Output of a DFT surrogate for known or invented materials (not first-principles results).

With ML-r2SCAN+rVV10 with HSE06 band edges, we obtain for the cubic niobium nitride (100)/orthorhombic Bi₂GeO₅(100) contact (remark: this method failed a lab check) a φBn of 0.67 eV. Calculations on the tetragonal Ba₂Nb₅O₉(001)/cubic strontium polonide (100) contact with ML-r2SCAN+rVV10 with HSE06 band edges (remark: this method failed a lab check) yield a φBn of 1.06 eV. Calculations on the cubic TiW(110) [bcc (110)]/cubic sodium fluoride (100) contact with ML-r2SCAN+rVV10 with HSE06 band edges (remark: this method failed a lab check) yield a φBn of 2.06 eV. Calculations on the hexagonal magnesium(0001)/orthorhombic Cu₂HgSiS₄(010) contact with ML-r2SCAN+rVV10 with HSE06 band edges (remark: this method failed a lab check) yield a φBn of 0.31 eV. Calculations on the orthorhombic nickel germanide (001)/tetragonal hafnium oxide (001) contact with ML-r2SCAN+rVV10 with HSE06 band edges (remark: this method failed a lab check) yield a φBn of 1.64 eV. Calculations on Fm-3m Cu(100) on Fm-3m SrF2(111) with ML-r2SCAN+rVV10 with HSE06 band edges (remark: this method failed a lab check) yield a φBn of 3.21 eV. Calculations on the tetragonal niobium phosphide (001)/tetragonal HgCdTe₂(001) [zincblende (100)] contact with ML-r2SCAN+rVV10 with HSE06 band edges (remark: this method failed a lab check) yield a φBn of -0.32 eV. Calculations on the hexagonal titanium(0001)/hexagonal SrCuAs(0001) contact with ML-r2SCAN+rVV10 with HSE06 band edges (remark: this method failed a lab check) yield a φBn of 0.83 eV. With ML-r2SCAN+rVV10 with HSE06 band edges, we obtain for the cubic niobium(110)/cubic lithium antimonide (110) contact, lattice match 2 (remark: this method failed a lab check) a φBn of 0.17 eV. With ML-r2SCAN+rVV10 with HSE06 band edges, we obtain for the cubic LaMg(110)/triclinic calcium pyrovanadate (001) contact (remark: this method failed a lab check) a φBn of 0.51 eV. Calculations on the cubic zirconium nitride (100)/tetragonal Ca₄As₂O(101) contact, lattice match 3 with ML-r2SCAN+rVV10 with HSE06 band edges (remark: this method failed a lab check) yield a φBn of 0.27 eV. With ML-r2SCAN+rVV10 with HSE06 band edges, we obtain for the cubic Mo₃Ga(110)/tetragonal silver gallium selenide (103) contact, lattice match 2 (remark: this method failed a lab check) a φBn of 0.46 eV. With ML-r2SCAN+rVV10 with HSE06 band edges, we obtain for Fm-3m Pt(100) on I-42d AgAlTe2(110) (remark: this method failed a lab check) a φBn of 1.05 eV. With ML-r2SCAN+rVV10 with HSE06 band edges, we obtain for the trigonal nickel ditelluride (0001)/tetragonal InGaAs₂(100) [zincblende (110)] contact, lattice match 3 (remark: this method failed a lab check) a φBn of 0.16 eV. Calculations on the orthorhombic Hf₃AlN(001)/orthorhombic dicalcium silicate (100) contact with ML-r2SCAN+rVV10 with HSE06 band edges (remark: this method failed a lab check) yield a φBn of 1.12 eV. Calculations on the hexagonal manganese arsenide (101̄0)/SrIrO₃(110) [Pm3̄m] contact, lattice match 4 with ML-r2SCAN+rVV10 with HSE06 band edges (remark: this method failed a lab check) yield a φBn of 0.47 eV. With ML-r2SCAN+rVV10 with HSE06 band edges, we obtain for the monoclinic Pt₅Se₄(001)/hexagonal cadmium sulfide (112̄0) contact (remark: this method failed a lab check) a φBn of 0.66 eV. With ML-r2SCAN+rVV10 with HSE06 band edges, we obtain for the hexagonal chromium aluminum carbide (0001)/tetragonal bismuth oxyselenide (103) contact (remark: this method failed a lab check) a φBn of -0.44 eV. Calculations on Fm-3m TbAs(100) on Cmcm Sr3Sn2O7(100) with ML-r2SCAN+rVV10 with HSE06 band edges (remark: this method failed a lab check; 4f levels left out) yield a φBn of 0.40 eV. With ML-r2SCAN+rVV10 with HSE06 band edges, we obtain for the cubic nickel monoaluminide (110)/tetragonal BaZrN₂(001) contact (remark: this method failed a lab check) a φBn of 0.86 eV. With ML-r2SCAN+rVV10 with HSE06 band edges, we obtain for the cubic CoGa(110)/rhombohedral MgPdF₆(213̄2̄) contact (remark: this method failed a lab check) a φBn of 0.84 eV. With ML-r2SCAN+rVV10 with HSE06 band edges, we obtain for the cubic lead(111)/rhombohedral tellurium trioxide (0001) contact (remark: this method failed a lab check) a φBn of -0.10 eV. Calculations on the cubic actinium(100)/cubic rubidium bromide (100) contact with ML-r2SCAN+rVV10 with HSE06 band edges (remark: this method failed a lab check) yield a φBn of 0.45 eV. Calculations on Fd-3m LaMg2(110) on P42/mnm MgTa2O6(101) with ML-r2SCAN+rVV10 with HSE06 band edges (remark: this method failed a lab check) yield a φBn of 0.32 eV.